Compound & Theory & Remark & Formation energy per atom [eV per atom] \\
\hline
amorphous Sb$_{38}$Ga$_{14}$Ge$_7$Se$_{41}$ & ML-r2SCAN+D3 & a learned potential made the glass & -0.22 \\